Surrogate-model predictions

[ML-estimated r2SCAN+rVV10] bcc Nb(110) deposited on orthorhombic MgGeN2(100) (remark: this method failed a lab check: work of separation): W_sep = 2.98 J/m²
[ML-estimated r2SCAN+rVV10] cubic TiN(100) deposited on tetragonal PbTiO3(210) (remark: this method failed a lab check: work of separation): W_sep = 1.99 J/m²